Estimated by a model fitted to DFT

When a complex of Y at the Hf position and Li at the Hf position in m-hafnia is calculated with estimated HSE06 (remark: shallow levels aren't counted), the transition level ε(+/0) measured from the VBM is 0.49 eV.

We ran ML-predicted HSE06 on a complex of Nb at the Ga position and Ca at the Ga position in hexagonal gallium(III) nitride (remark: shallow levels aren't counted) and found that its transition level ε(+/0) measured from the VBM is 2.61 eV.

We ran estimated HSE06 on O on Al's site next to Zn on Al's site in α-Al2O3 (space group R-3c) (remark: shallow levels aren't counted) and found that its transition level ε(2-/3-) measured from the VBM is 5.3 eV.

We ran ML-HSE06 on a complex of a F interstitial defect and S at the O position in monoclinic IGZO (space group P2/m, No. 10) (alloy with ordered site occupancy) (remark: shallow levels aren't counted) and found that its transition level ε(+/-) measured from the VBM is 1.81 eV.

When a complex of a Mn interstitial defect and P on a lattice site in diamond cubic silicon is calculated with ML-estimated HSE06 (remark: shallow levels aren't counted), the transition level ε(2+/+) measured from the VBM is 0.54 eV.

We ran ML-HSE06 on a complex of a Cr interstitial defect and a Be interstitial defect in β-silicon nitride (space group P63/m, No. 176) (remark: shallow levels aren't counted) and found that its transition level ε(4+/3+) measured from the VBM is 0.44 eV.

We ran surrogate HSE06 on a complex of S at the O position and Li at the Mg position in periclase (magnesia) (remark: shallow levels aren't counted) and found that its transition level ε(+/0) measured from the VBM is 1.18 eV.

When a complex of a H interstitial defect and Te at the O position in α-quartz silicon dioxide is calculated with estimated HSE06 (remark: shallow levels aren't counted), the transition level ε(2+/+) measured from the VBM is 0.47 eV.